The following values are all machine-learning estimates of the named functional's results, rather than calculations or measurements. Some random noise has been added.

With surrogate HSE06, the binding energy E$_b$ (neutral pair from neutral constituents, > 0 is attractive) for a nearest-neighbor S$_\text{i}$–S$_\text{i}$ pair in diamond-cubic Ge is 0.6 eV.
As for the complex formed by Si-site Ge and Hf-site Pd in hafnon (hafnium silicate), the complex binding energy for neutral pair from neutral constituents (energy released on pairing) with surrogate HSE06 comes out at about 0.73 eV.
Applied to Y(0001) on HfO$_{2}$(210) (polar orthorhombic hafnia structure) with B at a coverage of 1.50 ML trapped beneath the film (remark: this method failed a lab check: a work of adhesion's change between two substrates), surrogate r2SCAN+rVV10 gives the interfacial work of separation (both surfaces relaxed, impurity retained by the one that binds it more strongly) as about 1.78 J m⁻².
Method: surrogate HSE06; property: E_b (neutral defects, positive if bound); structure: a complex of titanium-site gallium and interstitial palladium in rutile TiO2; value: 2.9 eV.
